Neural-network predictions (not first-principles results)

IrPtInSb [No. 31]
functional: ML-r2SCAN
remark: without LO-TO splitting
highest-frequency Γ mode without LO–TO splitting: 208 cm-1